Estimates for ideal, clean interfaces

crystal; theory; remark; work of separation [J/m²]
Pnma PdSi(101) on R-3m KSmS2(0001); ML-r2SCAN+rVV10; this method failed a lab check: work of separation; 0.32
Pm-3m TiRu(100) on P63/mmc Co(0001); ML-r2SCAN+rVV10; -; 4.66
film of hexagonal Mg (0001) on tetragonal PrSF (001); ML-r2SCAN+rVV10; this method failed a lab check: work of separation; 0.68
film of rhombohedral Ti5Al2C3 (0001) on trigonal MgBe2N2 (0001); ML-r2SCAN+rVV10; this method failed a lab check: work of separation; 3.34
Pm-3m CoAl(100) on I41md NbAs(103); ML-r2SCAN+rVV10; -; 4.18
film of monoclinic Ta2Te3 (20-1) on olivine-type BeAl2O4 (100); ML-r2SCAN+rVV10; this method failed a lab check: work of separation; 0.5
P63/mmc PtSn(10-10) on P63/mmc Er(10-10); ML-r2SCAN+rVV10; -; 3.18
film of hexagonal Y5Ge3 (10-10) on MAX-phase Zr2InN (0001); ML-r2SCAN+rVV10; -; 3.07
film of cubic ZrIr3 (100) on cubic RbF (100); ML-r2SCAN+rVV10; this method failed a lab check: work of separation; 1.08
film of hexagonal Pd2Si (10-10) on trigonal HfS2 (0001); ML-r2SCAN+rVV10; this method failed a lab check: work of separation; 0.83
P63/mmc MnTe(0001) on R-3m TlErS2(0001); ML-r2SCAN+rVV10; -; 0.37
film of face-centered cubic Ni (100) on orthorhombic V2MoO8 (010); ML-r2SCAN+rVV10; this method failed a lab check: work of separation; 2.26